Rough figures, taken from calculations and perturbed at random

approximate HSE06 predicts that Mg on Si's site next to S on C's site in 4H-SiC (space group P63mc) has an association energy for neutral defects (positive means attraction) of 6.07 eV.
approximate HSE06 predicts that a N-for-O substitution next to the H interstitial (N_O–H_i) in anatase titania (space group I41/amd, tetragonal) (remark: the host may rearrange around N_O–H_i(+8); N_O–H_i(+8) may not be converged; the host may rearrange around N_O(+7); N_O(+7) may not be converged) has an association energy for N_O^{7+} + H_i^{+} → (N_O–H_i)^{8+} (positive means attraction) of -0.24 eV.
approximate HSE06 gives Sc on Hf's site next to Zr on Hf's site in monoclinic HfO2 (space group P21/c) an association energy for Sc_Hf^{-} + Zr_Hf^{0} → (Sc_Hf–Zr_Hf)^{-} (positive means attraction) of -0.28 eV.
approximate HSE06 gives a S-for-N substitution next to a N-site vacancy (S_N–V_N) in AlN (aluminium nitride) an association energy for S_N^{0} + V_N^{2-} → (S_N–V_N)^{2-} (positive means attraction) of 1.8 eV.
approximate HSE06 gives a Zn-site vacancy next to the H interstitial (V_Zn–H_i) in InGaZnO4 (indium gallium zinc oxide) (space group P2/m, monoclinic) (chemically ordered alloy) (remark: the host may rearrange around v_Zn–H_i(+2); a lower state of v_Zn–H_i(+2) may be missing; the host may rearrange around v_Zn(+1); a lower state of v_Zn(+1) may be missing) an association energy for V_Zn^{+} + H_i^{+} → (V_Zn–H_i)^{2+} (positive means attraction) of 0.61 eV.
approximate HSE06 gives a Ge-for-Zr substitution next to an Y-for-Zr substitution (Ge_Zr–Y_Zr) in monoclinic zirconium oxide (space group P21/c, monoclinic) an association energy for neutral defects (positive means attraction) of 0.23 eV.
approximate HSE06 predicts that Zn at a substitutional site next to the Co interstitial (Zn_Si–Co_i) in Si (elemental silicon) has an association energy for Zn_Si^{2-} + Co_i^{+} → (Zn_Si–Co_i)^{-} (positive means attraction) of 1.01 eV.
approximate HSE06 gives a Ca-for-Ga substitution next to a Ga interstitial (Ca_Ga–Ga_i) in GaN (gallium(III) nitride) an association energy for Ca_Ga^{-} + Ga_i^{3+} → (Ca_Ga–Ga_i)^{2+} (positive means attraction) of 3.21 eV.
approximate HSE06 predicts that C on Ge's site next to Ga on Ge's site in diamond-cubic Ge (space group Fd-3m) has an association energy for Fermi level in the middle of the gap (positive means attraction) of 0.78 eV.
approximate HSE06 gives Li on Zn's site next to Sn on Zn's site in wurtzite ZnO (space group P63mc) (remark: a level of Li_Zn(0) may be missing; Li_Zn probably holds its hole too weakly here) an association energy for neutral defects (positive means attraction) of 3.27 eV.
approximate HSE06 gives a N-for-S substitution next to a Nb-for-W substitution (N_S–Nb_W) in 2H-tungsten disulphide an association energy for N_S^{-} + Nb_W^{-} → (N_S–Nb_W)^{2-} (positive means attraction) of -0.87 eV.
approximate HSE06 predicts that a Nb-for-Sn substitution next to a Zn-for-Sn substitution (Nb_Sn–Zn_Sn) in rutile stannic oxide has an association energy for Nb_Sn^{+} + Zn_Sn^{0} → (Nb_Sn–Zn_Sn)^{+} (positive means attraction) of 0.87 eV.
approximate HSE06 gives Cl on S's site next to Se on S's site in 2H-MoS2 (space group P63/mmc) an association energy for Cl_S^{+} + Se_S^{0} → (Cl_S–Se_S)^{+} (positive means attraction) of -0.11 eV.
approximate HSE06 predicts that a C-for-O substitution next to a Mg-for-Al substitution (C_O–Mg_Al) in alpha-aluminium oxide (space group R-3c, rhombohedral) has an association energy for neutral defects (positive means attraction) of 2.85 eV.
approximate HSE06 predicts that La on Hf's site next to a vacancy of O in HfSiO4 (space group I41/amd) has an association energy for La_Hf^{-} + V_O^{0} → (La_Hf–V_O)^{-} (positive means attraction) of 0.45 eV.
approximate HSE06 predicts that Al on Si's site next to As on Si's site in alpha-quartz SiO2 (space group P3221) has an association energy for Al_Si^{-} + As_Si^{+} → (Al_Si–As_Si)^{0} (positive means attraction) of 1.3 eV.